Estimates, from a fitted model

Columns: ML-estimated average atomic volume [Å³/atom]; ML-estimated enthalpy of formation [eV/atom]; ML-estimated bulk modulus [GPa]
SrIn$_2$F$_6$ is 16.33 -3.01 50
Ca2NbAl2VO10 is 12.41 -3.14 103
NdTiAgO$_4$ is 13.09 -2.83 131
HoZnGa is 19.87 -0.60 79
PrRbO$_2$ is 18.94 -2.86 75
Ti$_2$TeSe$_2$O$_{10}$ is 13.76 -1.85 47.5
Gd$_2$CoCuO$_6$ is 11.24 -2.46 159
K$_{10}$Ge$_8$Te$_3$O$_{27}$ is 16.35 -1.88 39.5